ML-r2SCAN meta-GGA predicts that amorphous 32Al2O3–32La2O3–36.1SiO2 (mol%) (remark: a learned potential made the glass) has an εs of 13.6.

ML-r2SCAN+rVV10 gives CsMgSb (space group F-43m) a formation energy of -0.61 eV/atom.

ML-r2SCAN meta-GGA predicts that Hf4MgO9 (space group C2/m, #12) (evaluated at temperature T = 300 K) has a lattice thermal conductivity without isotope scattering of 6.5 W/(m·K).

ML-HSE06 hybrid DFT predicts that Ag2Cr2O10W (space group P-1, #2) has an estimated band gap Eg of 2.59 eV.

ML-HSE06 hybrid DFT predicts that amorphous Si26S74 (remark: a learned potential made the glass) has an estimated Eg (without band tails) of 3.79 eV.

ML-r2SCAN and HSE06 predicts that CaF8Pd2 (space group C2/m, #12) has a static εr of 5.83.

ML-r2SCAN+rVV10 gives a film of Zn(0001) on BaO(001) (rock salt structure) (remark: this method failed a lab check) a W_sep of 0.82 J m⁻².

ML-r2SCAN meta-GGA gives crystalline Nb3Pd on an a-Al2O3 substrate (remark: a learned potential made the glass) a W_sep (unrelaxed) of 2.85 J m⁻².

ML-r2SCAN with HSE06 band edges gives Ti2N on 6H-SiC(000-1) (remark: this method failed a lab check) a barrier height ΦBn of 1.32 eV.

ML-GGA-PBEsol gives antiperovskite Fe3NPt a room-temperature resistivity of 33.9 uOhm cm.

ML-r2SCAN meta-GGA gives the (010) face of Ca2Cl2O (space group P21/c, #14) (from the bulk band edges) an E_vac − E_VBM of 6.11 eV.

ML-r2SCAN meta-GGA predicts that C5Ge4Mg3Sc3 (space group Imma, #74) has a room-temperature resistivity of 30.5 uOhm cm.

ML-r2SCAN meta-GGA gives the (01-11) face of B2Ca (space group P-3m1, #164) a r2SCAN-calculated hydrogen adsorption energy ΔE_H of -1.04 eV.

ML-r2SCAN and r2SCAN+rVV10 predicts that AlLuSe4Zn (space group Cmc21, #36) has an ε∞ of 6.15.

ML-GGA-PBEsol gives the (010) face of AgPtS3Sb (space group P212121, #19) an E_vac − E_VBM of 5.45 eV.

ML-r2SCAN meta-GGA predicts that the (10-10) face of GeIr3Te2 (space group P-3m1, #164) has a specific surface energy of 0.55 J m⁻².

ML-r2SCAN meta-GGA predicts that Sr3Sn on an a-Al2O3 substrate, with 7 interfacial O atoms per nm² (remark: a learned potential made the glass) has a W_sep (unrelaxed) of 2.54 J m⁻².

ML-r2SCAN meta-GGA predicts that the (Ag_Pt + Pt_Ag) defect complex in Ag3Pt (space group Pm-3m, #221) (charge: 0) has a close anti-site pair energy of -0.02 eV.

ML-r2SCAN meta-GGA gives RbLi2GdPaPO8 (space group R3) (at 300 K) a lattice thermal conductivity without isotope scattering of 2.33 W/(m·K).

ML-r2SCAN+rVV10 with HSE06 band edges predicts that monoclinic Ni3Sn4(100) on a cubic ZnS(100) substrate, lattice match 2 (remark: this method failed a lab check) has a barrier height ΦBn of 1.63 eV.

ML-r2SCAN meta-GGA predicts that the (Fe_Y + Y_Fe) defect complex in Fe3In3Pt7Ti3Y6 (space group P4/mmm, #123) (charge: 0) has a close anti-site pair energy of 2.24 eV.

ML-r2SCAN meta-GGA predicts that Al15Pt6Sc2 (space group Cmcm, #63) has a Drude plasma energy ħΩ_p of 3.16 eV.

ML-r2SCAN meta-GGA gives Zn at infinite dilution in Zr (space group P63/mmc, #194) a solution energy E_sol (elemental solute reference) of -0.14 eV.

ML-PBEsol+U gives GeLi8Mn3O9 (space group Cm, #8) a static εr of 9.4.